Surrogate-model predictions

According to surrogate r2SCAN+rVV10, a Na<sub>3</sub>OCl(100)/CoF<sub>2</sub>(100) junction has a separation work of 1.43 J m-2.
According to surrogate r2SCAN+rVV10, a BiOI(001)/tetragonal PbTiO<sub>3</sub>(100) junction has a separation work of 0.47 J m-2.
According to surrogate r2SCAN+rVV10, Pm-3m Cu3Au(100) on P-421c Pd4Se(110) has a separation work of 3.54 J m-2.
At the surrogate r2SCAN+rVV10 level, Pm-3m TiIr3(110) on P-3m1 PtSe2(0001) shows a separation work of 1.94 J m-2.
At the surrogate r2SCAN+rVV10 level, Fm-3m Al(110) on Pnna GeAsSe(001) (remark: this method failed a lab check: work of separation) shows a separation work of 0.51 J m-2.
At the surrogate r2SCAN+rVV10 level, a Ta<sub>3</sub>Al<sub>2</sub>C(110)/Rb<sub>2</sub>PbCl<sub>6</sub>(110) junction (remark: this method failed a lab check: work of separation) shows a separation work of 1.99 J m-2.
At the surrogate r2SCAN+rVV10 level, an Ag<sub>3</sub>Sn(001)/Ti<sub>2</sub>AlN(10-10) junction shows a separation work of 1.97 J m-2.
At the surrogate r2SCAN+rVV10 level, F-43m ZnS(111)B on R-3m KErTe2(0001) shows a separation work of 0.6 J m-2.
At the surrogate r2SCAN+rVV10 level, Im-3m W(110) on Pm-3m VTc(100) shows a separation work of 5.66 J m-2.
At the surrogate r2SCAN+rVV10 level, I4/mmm Pt2Si(101) on P63/mmc Ru(10-10) shows a separation work of 3.65 J m-2.
According to surrogate r2SCAN+rVV10, a Bi<sub>4</sub>Si<sub>3</sub>O<sub>12</sub>(110)/InAs(110) junction has a separation work of 0.46 J m-2.
At the surrogate r2SCAN+rVV10 level, a TiN(100)/NbB(111) junction shows a separation work of 2.33 J m-2.
At the surrogate r2SCAN+rVV10 level, a B(11-20)/BeO(10-10) junction shows a separation work of 1.4 J m-2.
According to surrogate r2SCAN+rVV10, a SrMg<sub>2</sub>N<sub>2</sub>(0001)/PbF<sub>2</sub>(111) junction has a separation work of 0.86 J m-2.
According to surrogate r2SCAN+rVV10, P63/mmc Zr2InN(0001) on R-3m RbSmS2(0001) (remark: this method failed a lab check: work of separation) has a separation work of 0.41 J m-2.
At the surrogate r2SCAN+rVV10 level, R-3m B13C2(0001) on I4/mcm Ta2Ni(110) shows a separation work of 5.19 J m-2.